Values estimated by a neural network for possibly hypothetical materials.

## P42/mnm MgTa2O6(100) on Pna21 ZnSiN2(100)
ML-r²SCAN+rVV10 with HSE06 band edges results
valence offset (film less substrate): -1.11 eV

## tetragonal Ba4Sb2O(101) with a monoclinic PaOBr3(001) overlayer
ML-r²SCAN+rVV10 with HSE06 band edges results
valence offset (film less substrate): -2.62 eV